ML-r²SCAN+rVV10 gives strontium yttrium copper sulfide (SrYCuS3) (space group Cmcm, no. 63) a conduction-band effective mass of 0.66 m_e.
ML-r²SCAN+rVV10 gives NaYP2O5S2 (space group C2) a conduction-band effective mass of 1.05 m_e.
ML-r²SCAN+rVV10 predicts that C6H8Br2HgN2 (space group P-1, no. 2) has a conduction-band effective mass of 2.59 m_e.
ML-r²SCAN+rVV10 gives barium hafnium selenide (Ba2HfSe4) (space group P2_1/m, no. 11) a conduction-band effective mass of 0.84 m_e.
ML-r²SCAN+rVV10 gives NH4La3H8 (space group I4/m) a conduction-band effective mass of 1.28 m_e.
ML-DFT-r2SCAN gives ZnAl4P4S (space group P3m1, no. 156) a conduction-band effective mass of 0.45 m_e.
ML-r²SCAN+rVV10 predicts that LaB2O4Cl (space group P-1, no. 2) has a conduction-band effective mass of 20.1 m_e.
ML-r²SCAN+rVV10 gives C24H22Cl2MnN6O2 (space group P-1, no. 2) a conduction-band effective mass of 7.0 m_e.
ML-r²SCAN+rVV10 predicts that BeSb2Se4 (space group R3m, no. 160) has a conduction-band effective mass of 0.32 m_e.
ML-r²SCAN+rVV10 predicts that C12H9ClN2O4Te (space group Cc, no. 9) has a conduction-band effective mass of 6.4 m_e.
ML-DFT-r2SCAN gives Sn2GeRuS4 (space group R32, no. 155) a conduction-band effective mass of 0.79 m_e.
ML-r²SCAN+rVV10 gives Ca4AsI5 (space group C2/m, no. 12) a conduction-band effective mass of 0.52 m_e.
ML-r²SCAN+rVV10 predicts that KRbRe2H4Cl16 (space group P-1, no. 2) has a conduction-band effective mass of 9.9 m_e.
ML-r²SCAN+rVV10 gives SrZn3Si3SnSe9 (space group P-1, no. 2) a conduction-band effective mass of 0.62 m_e.
ML-r²SCAN+rVV10 predicts that SrSi2B14H13BrO8 (space group P-1, no. 2) has a conduction-band effective mass of 1.69 m_e.
ML-DFT-r2SCAN predicts that Ta2Nb3V3Sb2O25 (space group Pnma, no. 62) has a conduction-band effective mass of 1.26 m_e.
ML-r²SCAN+U predicts that rubidium nickel aluminum fluoride (RbNiAlF6) (space group Imma, no. 74) has a conduction-band effective mass of 6.6 m_e.
ML-DFT-r2SCAN predicts that ZnTiAs2O6 (space group Pm) has a conduction-band effective mass of 3.5 m_e.
ML-r²SCAN+U predicts that CrWO4 (space group Pc) has a conduction-band effective mass of 1.50 m_e.
ML-DFT-r2SCAN predicts that indium iridium oxide (In2IrO6) (space group P4/n, no. 85) has a conduction-band effective mass of 1.88 m_e.
ML-DFT-r2SCAN gives potassium strontium niobium bromide (K2SrNb6Br18) (space group R-3, no. 148) a conduction-band effective mass of 14.4 m_e.
ML-r²SCAN+U predicts that Sr2MgWO6 (space group C2/m) has a conduction-band effective mass of 1.31 m_e.
ML-r²SCAN+rVV10 predicts that yttrium scandium selenide (Y2Sc4Se9) (space group P-3c1, no. 165) has a conduction-band effective mass of 1.84 m_e.
ML-r²SCAN+U gives CaSnO2S (space group P4mm, no. 99) a conduction-band effective mass of 0.252 m_e.